Estimated by a model fitted to DFT

* ZrO2 in P21/c, B hopping via vacancies, monoclinic, on Zr's site, paired with a vacancy of Zr, charge -5: surrogate HSE06 long-range migration barrier 2.43 eV
* zinc-blende InP in F-43m, substitutional Cu on the In site immediately neighbouring a vacancy left by a missing In atom: surrogate HSE06 (remark: shallow levels aren't counted) (-1/-2) level measured from the valence band maximum 0.82 eV
* wurtzite GaN, B_Ga-Mn_i complex: ML-HSE06 (remark: shallow levels aren't counted) ε(+2/+1) referenced to the valence band edge 1.51 eV
* cubic Y2O3 in Ia-3, B_Y-C_O complex: surrogate HSE06 binding energy (positive if they attract) (Fermi level at the conduction band's bottom) 0.52 eV
* SiGe, ordered as zinc blende (the real alloy is random), complex of P on the Si sublattice and substitutional Bi on the Ge site at nearest-neighbour separation: ML-HSE06 (remark: shallow levels aren't counted) transition level below conduction band (+1/0) 0.41 eV
* fluorite CaF2, vacancy on the calcium site beside substitutional titanium on the calcium sublattice: ML-HSE06 stabilization energy of the pair in Ti_Ca(0) + v_Ca(-2) → Ti_Ca–v_Ca(-2) 0.18 eV
* La2O3 in P-3m1, vacancy-mediated Cl diffusion, hexagonal, on O's site, paired with a vacancy of O, charge +3: ML-predicted r2SCAN migration barrier 0.85 eV
* ZB gallium arsenide, complex formed by a vacant As site and vanadium at an interstitial site: ML-predicted HSE06 (remark: shallow levels aren't counted) (+/0) CTL above the VBM 0.6 eV
* rhombohedral LaAlO3 in R-3c, silver on the lanthanum site next to a manganese atom at an interstitial site: ML-predicted HSE06 (remark: shallow levels aren't counted) ε(+1/0) − E_V 2.25 eV
* InGaZnO4 in P2/m, Ta migration by the interstitial mechanism, ordered crystalline, charge +3: estimated r2SCAN migration barrier 1.1 eV
* zinc-blende AlAs, missing As atom paired with an extra, interstitial Li atom: surrogate HSE06 binding energy (positive if they attract) (v_As(+1) + Li_i(+1) → v_As–Li_i(+2)) 0.19 eV
* orthorhombic Si2N2O, vacancy-mediated I_N (V_N partner) carrying total charge +3: estimated HSE06 migration energy 4.43 eV
* m-HfO2, nearest-neighbor pair of interstitial sodium and an Al_Hf substitution: ML-predicted HSE06 binding energy (positive if they attract) (Al_Hf(-1) + Na_i(+1) → Al_Hf–Na_i(0)) 1.06 eV
* h-BN in P63/mmc, Cl substituting for N paired with Sc on the B site: ML-HSE06 binding energy (positive if they attract) (Cl_N(+2) + Sc_B(0) → Cl_N–Sc_B(+2)) 1.12 eV
* zinc-blende BAs, C_i-N_i complex: ML-HSE06 (remark: shallow levels aren't counted) transition level above valence band (+1/-1) 1 eV
* HfZrO4 in Pc, In_Hf-O_i complex, an ordered alloy: ML-estimated HSE06 binding energy evaluated at mid-gap -0.02 eV
* diamond cubic Si in Fd-3m, single Ag atom replacing Si as a nearest neighbour of an extra Cu atom between lattice sites: ML-predicted HSE06 equilibrium binding energy at the valence band's top 0.45 eV
* ZnS, mobile interstitial La with charge +3, zinc-blende: surrogate r2SCAN migration enthalpy 1.47 eV
* zinc-blende CdTe, Cu_Cd with a neighbouring V_Cd [-2]: estimated HSE06 migration barrier 1.24 eV
* α-Al2O3 in R-3c, Si at a site normally held by Al immediately neighbouring Si substituting for Al: surrogate HSE06 binding energy (positive if they attract) (between neutral defects) 2.34 eV
* alpha-quartz SiO2 in P3221, Cu on Si's site next to interstitial O: ML-HSE06 (remark: shallow levels aren't counted) thermodynamic 0/-1 level above the valence band 1.92 eV
* bromellite (BeO), Mo occupying one Be site in the first coordination shell of La substituting for Be: ML-estimated HSE06 fixed-charge binding energy (q = +3) -1.13 eV
* diamond, C_i defect directly beside F at an interstitial site: surrogate HSE06 binding energy (positive if they attract) (Fermi level at the valence band's top) 3.06 eV
* bulk 2H-MoS2, Mn on Mo's site next to interstitial Li: ML-estimated HSE06 binding energy (positive if they attract) (Mn_Mo(-1) + Li_i(+1) → Mn_Mo–Li_i(0)) 0.52 eV
* wurtzite AlN, 1NN complex of the Ge-on-Al substitution with Fe substituting for Al: ML-HSE06 (remark: shallow levels aren't counted) transition level for 0/-2 relative to the VBM 5.11 eV
* 4H-SiC in P63mc, nearest-neighbor pair of rhenium in place of one silicon atom and chlorine on the carbon site: ML-estimated HSE06 neutral-state association energy 2.83 eV
* zinc-blende GaP, one Li atom in an interstitial position as a nearest neighbour of Cl substituting for P: ML-predicted HSE06 (remark: shallow levels aren't counted) transition level above valence band (+2/+1) 1.05 eV
* germanium, nearest-neighbor pair of a Li atom at an interstitial site and As at a Ge site: ML-estimated HSE06 (remark: shallow levels aren't counted) (+2/0) level measured from the valence band maximum 0.56 eV
* β-Ga2O3, nearest-neighbor pair of a vacancy on the Ga site and a W_Ga substitution: ML-HSE06 complex binding energy with E_F at the host's own trapped hole's level -0.72 eV
* ceria (CeO2) in Fm-3m, nearest-neighbour configuration of a vacant O site and the B_Ce substitutional defect: ML-HSE06 (remark: shallow levels aren't counted) +1/0 level relative to the VBM 2.98 eV
* rutile (TiO2), one H atom in an interstitial position in the first coordination shell of S substituting for O: ML-HSE06 (remark: shallow levels aren't counted) transition level above valence band (+7/+5) 1.12 eV
* Cu in Fm-3m, Zn_Cu–V_Cu complex, fcc: surrogate r2SCAN migration energy 0.82 eV